Estimates for ideal, clean interfaces

At the ML-r2SCAN+rVV10 level, cubic BAs (111)A covered by hexagonal Ti (10-11) (remark: this method failed a lab check: work of separation) shows an interface separation energy of 4.05 J/m2.

According to ML-r2SCAN+rVV10, cubic TiRu (111) covered by CsCl-type NdZn (110) has an interface separation energy of 3.49 J/m2.

At the ML-r2SCAN+rVV10 level, orthorhombic LaGaO3 (110) covered by B2 ErMg (111) (remark: this method failed a lab check: work of separation) shows an interface separation energy of 2.67 J/m2.

According to ML-r2SCAN+rVV10, Pmn21 AgCd2GaS4(100) on P21/c ZrO2(11-1) has an interface separation energy of 0.71 J/m2.